Estimates for ideal, clean interfaces

We ran ML-r2SCAN+rVV10 on Fd-3m MgAl2O4(110) on Pnma LaInO3(001) and found that its work of separation is 2.53 J/m².
When P-6m2 WC(10-11) on P6/mmm NbB2(0001) is calculated with ML-r2SCAN+rVV10, the work of separation is 5.61 J/m².